Machine-learning estimates, not calculations

rock-salt MgO, single La atom replacing Mg adjacent to a single P atom replacing Mg | surrogate HSE06 (remark: shallow levels aren't counted) | -2/-3 thermodynamic level (from VBM) 6.4 eV